{"compound": "PtIn2 on c-BN(001)", "method": "ML-DFT (r2SCAN)", "γ_int [J m⁻²]": 5.07}
{"compound": "Ti2Pd on O-terminated diamond(001)", "method": "ML-DFT (r2SCAN)", "γ_int [J m⁻²]": -5.53}
{"compound": "dimolybdenum boride contact to Ga2AsP (001)", "method": "ML-DFT (r2SCAN)", "γ_int [J m⁻²]": 1.46}
{"compound": "nickel germanide contact to 4H-SiC (000-1)", "method": "ML-DFT (r2SCAN)", "γ_int [J m⁻²]": 1.71}
{"compound": "ruthenium contact to gallium nitride (000-1)", "method": "ML-DFT (r2SCAN)", "γ_int [J m⁻²]": 2.30}
{"compound": "YPd3 on ZnTe(110)", "method": "ML-DFT (r2SCAN)", "γ_int [J m⁻²]": 0.23}
{"compound": "YCu2 contact to 3C-SiC (110)", "method": "ML-DFT (r2SCAN)", "γ_int [J m⁻²]": 1.61}
{"compound": "Hf2Ga3 on BP(110)", "method": "ML-DFT (r2SCAN)", "γ_int [J m⁻²]": 1.38}
{"compound": "titanium silicon carbide contact to Ga2AsP (001)", "method": "ML-DFT (r2SCAN)", "γ_int [J m⁻²]": -0.86}
{"compound": "PdSn contact to gallium antimonide (110)", "method": "ML-DFT (r2SCAN)", "γ_int [J m⁻²]": 0.57}
{"compound": "TiCu on CdS(000-1)", "method": "ML-DFT (r2SCAN)", "γ_int [J m⁻²]": -1.09}
{"compound": "Ta on BP(001)", "method": "ML-DFT (r2SCAN)", "γ_int [J m⁻²]": 0.82}
{"compound": "PtCoO2 contact to AlGaN2 (0001)", "method": "ML-DFT (r2SCAN)", "γ_int [J m⁻²]": -2.18}
{"compound": "Gd on diamond(110)", "method": "ML-DFT (r2SCAN)", "γ_int [J m⁻²]": 2.57}
{"compound": "zinc contact to In2AsP (001)", "method": "ML-DFT (r2SCAN)", "γ_int [J m⁻²]": 0.52}
{"compound": "molybdenum phosphide contact to gallium antimonide (110)", "method": "ML-DFT (r2SCAN)", "γ_int [J m⁻²]": 1.24}